At the ML-HSE level, Rb4MgU3O12 [P63mc] shows a predicted electronic band gap of 3.81 eV.
According to ML-HSE, Zn7Al [P-6m2] has a predicted electronic band gap of 0.00 eV.